Estimates, from a fitted model

ML-estimated index of refraction
Mg2K2Se3O12 | 1.6
NbH4FO4 | 1.7
KMo3Cl9 [P-31m] | 1.9
NaGaSn2O6 | 1.9
AsH7Mn2PbO9 | 1.8
Pb0.4Ba0.3B0.015Sr0.285CrO4 | 2.1
NaHgP | 3.4
Sr0.9Ca0.1B8O13 | 1.6